Surrogate-model predictions

Formula, Space group, System, Functional, Remark, Result
monoclinic gallia, -, complex formed by a nitrogen-for-oxygen substitution and a carbon-for-oxygen substitution (NO–CO), ML-predicted hybrid DFT (HSE06), shallow levels aren't counted, transition level ε(+4/+3) measured from the VBM 0.95 eV
HfZrO4, Pc, "Al on Hf's site next to interstitial Cr, an ordered alloy", ML-predicted hybrid DFT (HSE06), shallow levels aren't counted, transition level ε(+3/+2) measured from the VBM 1.63 eV